Properties predicted by machine learning for known or invented materials

Formula  Space group  Case  Functional  Lattice thermal conductivity (c) [W/(m K)]
MnCrPO6  P42nm  at 300 K  ML-r2SCAN+U  36
ordered BaTe0.2Se0.8  I4/m, #87  T/K = 300  ML-r2SCAN+rVV10  5